# Output of a DFT surrogate for materials that may not exist

Crystal	Symmetry	System	Method	Remark	Result
a-SiO$_{2}$/(Tb,Li)O$_{x}$/a-HfO$_{2}$ (Tb:Li = 75:25 in the interlayer)	-	-	ML-DFT-r2SCAN	a learned potential made the glass; this method failed a lab check; the HfO2 is largely crystalline	threshold shift -0.589 V
Tl$_{2}$ZnSnTe$_{4}$	I$\bar{4}$2m	(001) face	ML-DFT-r2SCAN	-	ionization energy 4.69 eV
BiOBr monolayer/PtTe interface	-	-	ML-r²SCAN+rVV10 with HSE06 band edges	this method failed a lab check	electron barrier -0.04 eV
Zr$_{2}$RuMoBi$_{2}$	I$\bar{4}$2d	-	ML-DFT-r2SCAN	-	static dielectric constant 35.4
OsAs2Se	Cmmm	Se migration by the interstitial mechanism, path: the easiest	ML-r²SCAN on a learned potential's paths	-	migration barrier 0.66 eV
WS$_{2}$ monolayer/Tl(0001) interface	-	-	ML-r²SCAN+rVV10	-	unrelaxed work of separation 0.44 J/m²
a-Se$_{0.55}$Sb$_{0.23}$Ge$_{0.22}$	-	-	ML-r²SCAN+rVV10	a learned potential made the glass	formation energy -0.14 eV/atom
I$\bar{4}$2d ZnCN$_{2}$(110)/Fd$\bar{3}$m Si(111), lattice match 3	-	-	ML-r²SCAN+rVV10 with HSE06 band edges	-	valence offset (film less substrate) -2.23 eV
Ga$_{2}$CuP$_{3}$	P6/mmm	(20$\bar{2}$1) face	ML-DFT-r2SCAN	-	work function 5.05 eV
Ir(001)/TiAl-ended antiperovskite-type Ti$_{3}$AlN(111) interface	-	-	ML-r²SCAN+rVV10	this method failed a lab check	work of separation 6.51 J/m²
Fm$\bar{3}$m ErAs(100)/I$\bar{4}$2d CuInSe$_{2}$(110)	-	-	ML-r²SCAN+rVV10 with HSE06 band edges	this method failed a lab check; 4f levels left out	electron barrier 0.02 eV
Zr$_{6}$SiSb$_{2}$	P$\bar{6}$2m	-	ML-DFT-r2SCAN	-	formation energy -0.81 eV/atom
amorphous zirconium silicon oxynitride (Si/(Zr+Si) = 0.38, N/(N+O) = 0.25)	-	-	ML-r²SCAN with HSE06's shift	a learned potential made the glass; this method failed a lab check	predicted Tauc gap 3.87 eV
VNi47Ga16	I4/mmm	-	ML-DFT-r2SCAN	-	predicted band gap 0.00 eV
ScMg$_{14}$Zr	P4/mmm	Sc_Mg–Mg_Sc double antisite, charge: 0	ML-DFT-r2SCAN	-	energy to exchange two nearby atoms 0.05 eV
Cr$_{3}$Ge/AlAs(110)	-	-	ML-DFT-r2SCAN	-	interface energy 1.89 J/m²
F$\bar{4}$3m InAs(110)/Fm$\bar{3}$m Mg$_{2}$Si(110)	-	-	ML-r²SCAN+rVV10 with HSE06 band edges	-	valence offset (film less substrate) -0.41 eV
a-Y$_{0.87}$Hf$_{0.13}$O$_{1.57}$	-	-	ML-r²SCAN+rVV10	a learned potential made the glass	density 5.71 g/cm³
TlMnSbI$_{6}$	P312	-	ML-r²SCAN+U+rVV10	-	formation energy -0.58 eV/atom
Sr$_{2}$ThO$_{4}$	Pbam	(111) face	ML-DFT-r2SCAN	-	ionization energy 4.13 eV
a-Ga$_{0.39}$Se$_{0.36}$Si$_{0.15}$Ge$_{0.1}$	-	-	ML-r²SCAN+D3	a learned potential made the glass	formation energy -0.36 eV/atom
Sr3SbO	Pm-3m	-	ML-DFT-r2SCAN	-	shear modulus 29.0 GPa
Rb$_{2}$AcPuS$_{4}$	P2/m	-	ML-r²SCAN+rVV10	-	predicted band gap 0.79 eV
ScTe2	I4/mmm	(103) surface	ML-r²SCAN+rVV10	-	work function 4.97 eV